Machine-learning estimates, not calculations

ZnS (F-43m), As migration by the interstitial mechanism, zinc-blende, charge +1 by estimated r2SCAN => migration barrier 0.72 eV
HfO$_2$ (P2$_1$/c), migration of the Ag interstitial, monoclinic, q=0 by ML-HSE06 => migration barrier 2.09 eV
Si (Fd$\bar{3}$m), diffusion of Si-site Lu via Si vacancies, diamond-cubic, q=-2 by surrogate HSE06 => migration barrier 2.48 eV
WSe$_2$ (P6$_3$/mmc), migration of the Br interstitial, bulk 2H, q=+1 by ML-estimated r2SCAN => migration barrier 0.88 eV
Al$_5$Y$_3$O$_{12}$ (Ia$\bar{3}$d), migration of the Cr interstitial, garnet, q=0 by ML-predicted HSE06 => migration barrier 0.68 eV
CdTe (F-43m), N migration by the interstitial mechanism, zinc-blende, charge -1 by ML-predicted HSE06 => migration barrier 1.05 eV
BeO (P6$_3$mc), diffusion of Be-site Re via Be vacancies, wurtzite, q=0 by ML-r2SCAN => migration barrier 2.93 eV
CaF$_2$ (Fm$\bar{3}$m), migration of the Au interstitial, fluorite-type, q=-1 by ML-HSE06 => migration barrier 1.02 eV
LiTaO3 (R3c), W migration by the interstitial mechanism, rhombohedral, charge +2 by surrogate HSE06 => migration barrier 2.23 eV
InP (F-43m), Na migration by the vacancy mechanism, zinc-blende, on In's site, paired with a vacancy of In, charge -5 by ML-estimated HSE06 => migration barrier 1.78 eV
NiSi2 (Fm-3m), In migration by the vacancy mechanism, fluorite-type, on Si's site, paired with a vacancy of Si by ML-r2SCAN => migration barrier 1.92 eV
SiC (P63mc), Cu migration by the interstitial mechanism, 4H, charge +2 by ML-r2SCAN => migration barrier 1.78 eV
AlN (P6$_3$mc), migration of the C interstitial, wurtzite, q=+4 by estimated r2SCAN => migration barrier 1.84 eV
GaSb (F-43m), W migration by the interstitial mechanism, zinc-blende, charge 0 by ML-estimated r2SCAN => migration barrier 1.04 eV
Ge (Fd$\bar{3}$m), diffusion of Ge-site Li via Ge vacancies, diamond-cubic, q=+1 by ML-HSE06 => migration barrier 1.07 eV
Ga2O3 (C2/m), H migration by the interstitial mechanism, β-phase, charge -1 by surrogate r2SCAN => migration barrier 1 eV
C (Fd$\bar{3}$m), migration of the Ag interstitial, diamond-cubic, q=+1 by ML-HSE06 => migration barrier 2.94 eV
ZrO$_2$ (P4$_2$/nmc), migration of the Be interstitial, tetragonal, q=+2 by ML-predicted r2SCAN => migration barrier 1.12 eV
Ir (Fm$\bar{3}$m), migration of the B interstitial, fcc by ML-estimated r2SCAN => migration barrier 1.38 eV
HfSiO$_4$ (I4$_1$/amd), migration of the P interstitial, zircon-type, q=+3 by ML-estimated r2SCAN => migration barrier 1.83 eV
TiO$_2$ (I4$_1$/amd), migration of the Ta interstitial, anatase, q=+5 by ML-predicted r2SCAN => migration barrier 2.34 eV
Al$_2$O$_3$ (R$\bar{3}$c), diffusion of Al-site As via Al vacancies, corundum, q=-1 by surrogate r2SCAN => migration barrier 2.57 eV
GeO$_2$ (P4$_2$/mnm), diffusion of O-site Se via O vacancies, rutile, q=0 by ML-HSE06 => migration barrier 4 eV
ZnO (P63mc), Bi migration by the interstitial mechanism, wurtzite, charge +1 by ML-predicted HSE06 => migration barrier 0.96 eV